Estimates from a network trained on simulations.

We ran ML-r2SCAN on Na2AgIn2 (R-3m) and found that its electronic density of states at the Fermi level N(E$_F$) is 0.269 per eV per atom.
We ran ML-r2SCAN on cubic V$_4$AuAl (Im-3m, no. 229) and found that its electronic density of states at the Fermi level N(E$_F$) is 0.82 per eV per atom.